Surrogate-model predictions

film of tetragonal KAgO(110) on InSe(0001) (P$\bar{6}$m2) by surrogate r²SCAN+rVV10 -> work of separation 0.3 J/m²
film of 1:2 ordered perovskite Ba$_{3}$MgNb$_{2}$O$_{9}$(0001) on hexagonal Al$_{5}$C$_{3}$N(0001) by surrogate r²SCAN+rVV10 -> work of separation 1.2 J/m²
film of anti-ThCr2Si2-type La$_{2}$BiO$_{2}$(101) on hexagonal Ti$_{2}$GaC(0001) by surrogate r²SCAN+rVV10 -> work of separation 2.8 J/m²
film of bcc W(100) on SnSe(010) (Cmcm) by surrogate r²SCAN+rVV10 (remark: this method failed a lab check: work of separation) -> work of separation 2.8 J/m²
Fd-3m SrPd2(111) on P6222 NbSi2(0001) by surrogate r²SCAN+rVV10 -> work of separation 2.4 J/m²
film of hexagonal Hf$_{5}$Si$_{3}$(10$\bar{1}$0) on tetragonal AgAuF$_{4}$(110) by surrogate r²SCAN+rVV10 (remark: this method failed a lab check: work of separation) -> work of separation 6.1 J/m²
film of hexagonal SrAg$_{5}$(0001) on cubic LaSn$_{3}$(111) by surrogate r²SCAN+rVV10 -> work of separation 1.7 J/m²
film of CsCl-type ThTe(111) on tetragonal Ti$_{5}$Si$_{4}$(001) by surrogate r²SCAN+rVV10 -> work of separation 3 J/m²